| Crystal | Space group | Functional | Index of refraction (n) |
|---|---|---|---|
| BaCuS2O6 | C2/c | ML-r²SCAN and HSE06 | 1.7 |
| Cd3Bi2O6 | I4/mmm | ML-r2SCAN | 2.4 |
| neodymium iron garnet (Fe5Nd3O12) | - | ML-HSE06 | 2.2 |
| PdIn2RaO5 | P4/mbm | ML-r2SCAN | 2.3 |